Estimated by a model fitted to DFT

formula	functional	remark	work of separation [J/m²]
CoAl(110)/KCl(001)	ML-predicted r2SCAN+rVV10	this method failed a lab check: a work of adhesion's change between two substrates	0.35
PdS2(001)/KMgF3(100)	ML-predicted r2SCAN+rVV10	-	0.45
HfMo2(111)/GdAlO3(110)	ML-predicted r2SCAN+rVV10	this method failed a lab check: work of separation	2.66
P63/mmc Co(0001) on Pm-3n V3Ge(111)	ML-predicted r2SCAN+rVV10	-	4.26